Formula, Functional, Remark, Work of separation [J/m²]
R-3m RbSmO2(0001) on P3121 Sn(10-10), ML-r2SCAN+rVV10, this method failed a lab check, 0.3
ZnSnP2(110) deposited on ferroelectric orthorhombic ZrO2(210), ML-r2SCAN+rVV10, this method failed a lab check, 1.0
CsBr(110) deposited on ZnO(10-10), ML-r2SCAN+rVV10, this method failed a lab check, 0.6
SrN6(011) deposited on ZnGeP2(110), ML-r2SCAN+rVV10, this method failed a lab check, 0.6
AlB2(10-12) deposited on BaGeF6(10-10), ML-r2SCAN+rVV10, this method failed a lab check, 0.5
HoTl(110) deposited on TiO2(101) (I4_1/amd), ML-r2SCAN+rVV10, this method failed a lab check, 2.2
Rb2S(110) deposited on BaSnO3(110), ML-r2SCAN+rVV10, this method failed a lab check, 0.9
TiN(100) deposited on InGaN2(010) [wurtzite (10-10)], ML-r2SCAN+rVV10, this method failed a lab check, 1.6
Tl(10-11) deposited on SrO(100), ML-r2SCAN+rVV10, this method failed a lab check, 0.6
"Si3Ge(210) [diamond structure (310)] deposited on Sb2S3(100), coincidence cell 2", ML-r2SCAN+rVV10, this method failed a lab check, 1.0
P3112 V6C5(0001) on R-3c Cr2O3(0001), ML-r2SCAN+rVV10, this method failed a lab check, 2.2
"P63/mmc BaNiO3(11-20) on P42/nmc HfO2(101), fit 2", ML-r2SCAN+rVV10, this method failed a lab check, 1.4
Sn(100) deposited on Sn(110), ML-r2SCAN+rVV10, this method failed a lab check, 1.0
Ni3S2(21-31) deposited on RbHoSe2(0001), ML-r2SCAN+rVV10, this method failed a lab check, 0.4
Pm-3m Sc3InN(110) on Pnma Pt2Ge3(100), ML-r2SCAN+rVV10, this method failed a lab check, 3.1
MoO3(100) deposited on Y5Si3(10-10), ML-r2SCAN+rVV10, this method failed a lab check, 4.0
Fm-3m Rh(100) on Pnma SrY2O4(001), ML-r2SCAN+rVV10, this method failed a lab check, 1.6
C2221 Y3TaO7(110) on P41212 SiO2(101), ML-r2SCAN+rVV10, this method failed a lab check, 2.8
Cmcm BaZnOS(010) on Pnma TiSi(210), ML-r2SCAN+rVV10, this method failed a lab check, 0.8
TaRu(101) deposited on BeO(10-10), ML-r2SCAN+rVV10, this method failed a lab check, 1.5
I41/amd HfSiO4(101) on R-3c Cr2O3(01-12), ML-r2SCAN+rVV10, this method failed a lab check, 1.9
Im-3m Mo(110) on Pnma Fe3C(110), ML-r2SCAN+rVV10, this method failed a lab check, 5.0
"P4/nmm BiOBr(001) on Immm K2PtS2(001), fit 3", ML-r2SCAN+rVV10, this method failed a lab check, 0.3
Mo5Si3(100) deposited on YGe3(010), ML-r2SCAN+rVV10, this method failed a lab check, 3.6